* LaFeO3(100) (Pnma)/InGaAs2(100) (P-4m2) [zincblende (110)], fit 2: ML-r²SCAN+rVV10 with HSE06 band edges VBO (LaFeO3 − InGaAs2) -2.45 eV
* Lu3AuO6 (P2_1/c, monoclinic), temperature: 300: ML-r2SCAN average LTC at 300 K excluding isotope scattering, from r2SCAN Boltzmann transport calculations 4.0 W/mK
* La5Mn2 (11-1) surface (C2/c, monoclinic): ML-r2SCAN WF 2.77 eV
* F-43m TiNiSn(100) on Pm-3m KMnF3(100): ML-r²SCAN+rVV10 (remark: this method failed a lab check) ideal work of separation (W_sep) 1.22 J m⁻²
* amorphous Co44B46Mn10: ML-r2SCAN (remark: a learned potential made the glass) energy of formation -0.05 eV/atom
* 1L SnS2 in contact with Ag(110): ML-r²SCAN+rVV10 with HSE06 band edges (remark: this method failed a lab check) n-type Schottky barrier 0.14 eV
* AgCu2TaSe4 (Pma2, orthorhombic), neutral Se vacancy, selenium chemical potential at its upper limit: ML-r2SCAN formation enthalpy 3.10 eV
* Sc5Al3Ga7Fe3N18 (C2): ML-r2SCAN conduction-band effective mass 7.7 mₑ